Ta6CoGa2 (P-62m)
functional: ML-r2SCAN
plasma frequency: 3.72 eV

amorphous Ta49Si31Y20 oxynitride with 19% N
functional: ML-HSE06
remark: a learned potential made the glass
predicted gap with tail states: 3.87 eV

a-Si22.8Al9.7Ta2.1O65.4
functional: ML-r2SCAN
remark: a learned potential made the glass
formation energy: -2.95 eV/atom

Hg0.1875Mg0.8125S/Hg0.4375Zn0.5Mg0.0625S0.875Te0.125 on GaAs(110)
functional: ML-HSE06 + spin-orbit coupling
remark: this method failed a lab check
hole barrier from the first layer into the second: -1.07 eV

YScAgZn (I-4m2)
functional: ML-r2SCAN
shear modulus: 33.1 GPa

Lu9Co4Cu2Si (P4/mmm), neutral Lu vacancy, Lu-rich
functional: ML-r2SCAN
formation energy: 1.88 eV

SrTi7GaGe2Se2 (I4mm)
functional: ML-r2SCAN
bulk modulus: 89 GPa

Pt3Sn(111)–rock salt-type NaF(110) interface
functional: ML-r²SCAN+rVV10 with HSE06 band edges
electron barrier: 3.88 eV

SrZrN2 (P4/nmm)
functional: ML-r²SCAN+rVV10
predicted band gap: 1.67 eV

YSc3C6N9O3 (P-1)
functional: ML-r2SCAN
electron effective mass: 4.3 m_e

Pnnm OsAs2(010) on F-43m BAs(110)
functional: ML-r²SCAN+rVV10 with HSE06 band edges
valence offset (film less substrate): -0.78 eV

NaSr6In2O6 (P-3m1)
functional: ML-PBEsol
predicted band gap: 0.00 eV